Machine-learning estimates, not calculations

ML-predicted r2SCAN+rVV10 predicts that the Pt3Ge(211)/tetragonal GeO2(100) interface (remark: this method failed a lab check: work of separation) has a work of separation W_sep of 0.8 J m-2.